crystal & space group & theory & CB spin splitting [meV] \\
\hline
Li2BaCeF8 & Imma & ML-r2SCAN with spin–orbit coupling & 0 \\
Li2Ba2US6 & C2/m & ML-r2SCAN with spin–orbit coupling & 0 \\
YBaF$_{5}$ & C2/c & ML-r2SCAN with spin–orbit coupling & 0 \\
K2Ag2TiSe4 & I-42m & ML-r2SCAN with spin–orbit coupling & 0 \\
BiAsO$_{3}$ & Pnma & ML-r2SCAN with spin–orbit coupling & 0 \\
TlDy5S8 & I-4 & ML-r2SCAN with spin–orbit coupling & 1 \\
C9H11N3O2Cr & Cc & ML-r2SCAN with spin–orbit coupling & 0 \\
TiAg$_{2}$Na$_{2}$O$_{4}$ & I-42m & ML-r2SCAN with spin–orbit coupling & 0 \\
Sc$_{2}$BaSe$_{4}$ & Pnma & ML-r2SCAN with spin–orbit coupling & 0 \\
Al$_{2}$ZnTe$_{3}$S & P1 & ML-r2SCAN with spin–orbit coupling & 3 \\
C$_{4}$H$_{5}$SnN$_{2}$Al$_{3}$ & P2$_{1}$/c & ML-r2SCAN with spin–orbit coupling & 0 \\
HgLiRbS$_{2}$ & P-1 & ML-r2SCAN with spin–orbit coupling & 0 \\